Surrogate-model predictions

[estimated r²SCAN+rVV10] 4H SiC (0001)B covered by Ti2InN (0001) (P63/mmc) (remark: this method failed a lab check: work of separation): ideal work of separation = 6.44 J/m2
[estimated r²SCAN+rVV10] NdSF (001) (P4/nmm) covered by CoSn2 (110) (I4/mcm) (remark: this method failed a lab check: work of separation): ideal work of separation = 0.77 J/m2
[estimated r²SCAN+rVV10] LiPd (10-11) (P-6m2) covered by YSi2 (10-10) (P6/mmm): ideal work of separation = 2.48 J/m2
[estimated r²SCAN+rVV10] Pnma Co2Si(101) on P63/mmc MnAs(10-10): ideal work of separation = 2.89 J/m2
[estimated r²SCAN+rVV10] GaSe (0001) (P-6m2) covered by Mg2PN3 (100) (Cmc21): ideal work of separation = 0.34 J/m2
[estimated r²SCAN+rVV10] Rb2Se (111) (Fm-3m) covered by NdS (100) (Fm-3m) (remark: this method failed a lab check: work of separation): ideal work of separation = 0.31 J/m2
[estimated r²SCAN+rVV10] TaSi2 (0001) (P6422) covered by RuAl (110) (Pm-3m): ideal work of separation = 4.85 J/m2
[estimated r²SCAN+rVV10] Pbcn FeAl3Si2(110) on Fddd TiSi2(010): ideal work of separation = 2.66 J/m2
[estimated r²SCAN+rVV10] YOF (0001) covered by CoAl (110) (remark: this method failed a lab check: a work of adhesion's change between two substrates): ideal work of separation = 0.38 J/m2
[estimated r²SCAN+rVV10] ScAl3 (100) (Pm-3m) covered by Pt2Si (101) (I4/mmm): ideal work of separation = 3.36 J/m2
[estimated r²SCAN+rVV10] BaSnO3 (100) (Pm-3m) covered by PtTe2 (0001) (P-3m1) (remark: this method failed a lab check: work of separation): ideal work of separation = 0.53 J/m2
[estimated r²SCAN+rVV10] CaO (100) (Fm-3m) covered by InTaO4 (11-1) (P2/c): ideal work of separation = 1.23 J/m2
[estimated r²SCAN+rVV10] NiB (010) (Cmcm) covered by ZrTe2 (0001) (P-3m1): ideal work of separation = 0.75 J/m2
[estimated r²SCAN+rVV10] CaSnO3 (100) (Pnma) covered by Rh (100) (Fm-3m) (remark: this method failed a lab check: work of separation): ideal work of separation = 2.48 J/m2
[estimated r²SCAN+rVV10] Ba2PbO4 (110) (I4/mmm) covered by Ti2GaN (10-10) (P63/mmc) (remark: this method failed a lab check: work of separation): ideal work of separation = 2.27 J/m2
[estimated r²SCAN+rVV10] Pnma Cr3C2(001) on P42/n Hf3Ge(100): ideal work of separation = 4.42 J/m2
[estimated r²SCAN+rVV10] P4/mmm NbIr(110) on Pm-3m HoMg(100): ideal work of separation = 3.51 J/m2
[estimated r²SCAN+rVV10] Hf (10-11) (P63/mmc) covered by TaB (001) (Cmcm): ideal work of separation = 4.67 J/m2
[estimated r²SCAN+rVV10] Cr3Si (100) (Pm-3n) covered by BaPd (010) (Cmcm): ideal work of separation = 2.06 J/m2
[estimated r²SCAN+rVV10] BeO (10−10) covered by CuZn (110) (remark: this method failed a lab check: a work of adhesion's change between two substrates): ideal work of separation = 0.66 J/m2
[estimated r²SCAN+rVV10] P-3m1 CaMg2As2(0001) on P-62m CaAgAs(10-10): ideal work of separation = 1.42 J/m2
[estimated r²SCAN+rVV10] Pt (110) (Fm-3m) covered by Nb (100) (Im-3m): ideal work of separation = 5.88 J/m2
[estimated r²SCAN+rVV10] Pd13Te3 (111) (Fd-3m) covered by CaAg (111) (Cmcm): ideal work of separation = 2.89 J/m2
[estimated r²SCAN+rVV10] Pnma TiSi(110) on R-3m HgIn(01-12): ideal work of separation = 1.55 J/m2
[estimated r²SCAN+rVV10] Hf (0001) (P63/mmc) covered by Ta2N (0001) (P-31m): ideal work of separation = 5.61 J/m2
[estimated r²SCAN+rVV10] Nb3Si (100) (P42/n) covered by TiSi2 (010) (Cmcm): ideal work of separation = 3.97 J/m2
[estimated r²SCAN+rVV10] BiFeO3 (11-20) (R3c) covered by MnPd (110) (P4/mmm) (remark: this method failed a lab check: work of separation): ideal work of separation = 2.09 J/m2
[estimated r²SCAN+rVV10] Y3Ge4 (001) (Cmcm) covered by ZrTe5 (010) (Cmcm): ideal work of separation = 0.96 J/m2
[estimated r²SCAN+rVV10] NdGaO3 (110) (Pnma) covered by PbSb2O6 (11-20) (P-31m): ideal work of separation = 2.03 J/m2
[estimated r²SCAN+rVV10] P21212 Pd7Se4(010) on Pm-3m NdZn(100): ideal work of separation = 3.26 J/m2
[estimated r²SCAN+rVV10] GaSe (0001) (P63/mmc) covered by RhSi (111) (P213) (remark: this method failed a lab check: work of separation): ideal work of separation = 1.27 J/m2
[estimated r²SCAN+rVV10] I4/mmm ZrAl3(101) on Pnma Pt2Ge3(100): ideal work of separation = 3.23 J/m2